Estimated by a model fitted to DFT

Compound	Method	Remark	Work per unit area to separate the interface into two free surfaces [J/m^2]
P63/mmc Ta2GaC(0001) on Fm-3m Li3Sb(111)	ML-estimated r2SCAN+rVV10	this method failed a lab check: work of separation	1.73
P213 PtAl(110) on Fm-3m Rh(111)	ML-estimated r2SCAN+rVV10	-	3.83
Fm-3m ZrN (100)/R-3m Bi4Te3 (01-15) interface	ML-estimated r2SCAN+rVV10	this method failed a lab check: work of separation	1.28
Fm-3m Co(111) on Fddd RuGa2(111)	ML-estimated r2SCAN+rVV10	this method failed a lab check: work of separation	2.81
Cmcm ZrSi2 (010)/I41/a SrMoO4 (001) interface	ML-estimated r2SCAN+rVV10	this method failed a lab check: work of separation	1.63
Pmn21 Ag3PS4 (100)/R-3m BaSiF6 (11-20) interface	ML-estimated r2SCAN+rVV10	-	0.24
Pm-3n W(111) on Im-3m Mo(111)	ML-estimated r2SCAN+rVV10	-	5.71
R-3m Sb (0001)/P6/mmm LaGa2 (0001) interface	ML-estimated r2SCAN+rVV10	-	1.84